Neural-network predictions for known or invented materials:

We ran ML-r2SCAN meta-GGA on Zr2ScMnCu2Si4 in Cm and found that its worst-axis ρ_0λ is 47 ×10⁻¹⁶ Ω m².
When TiAgAu₄ in P4/mmm is calculated with ML-r2SCAN meta-GGA, the worst-axis ρ_0λ is 18 ×10⁻¹⁶ Ω m².
We ran ML-r2SCAN meta-GGA on ZrIn₅Sb in P4/mmm and found that its worst-axis ρ_0λ is 16 ×10⁻¹⁶ Ω m².
We ran ML-r2SCAN meta-GGA on Zn₇Ag₅ in Cm and found that its worst-axis ρ_0λ is 13 ×10⁻¹⁶ Ω m².
We ran ML-r2SCAN meta-GGA on Ti₂N in Pnma and found that its worst-axis ρ_0λ is 19 ×10⁻¹⁶ Ω m².
We ran ML-r2SCAN meta-GGA on LaMnFe₂ in R3̄m and found that its worst-axis ρ_0λ is 36 ×10⁻¹⁶ Ω m².
We ran ML-r2SCAN meta-GGA on La₂AlSnGe₂ in P6₃mc and found that its worst-axis ρ_0λ is 38 ×10⁻¹⁶ Ω m².
When LaIn3SiGe2Mo3Rh in Pmma is calculated with ML-r2SCAN meta-GGA, the worst-axis ρ_0λ is 56 ×10⁻¹⁶ Ω m².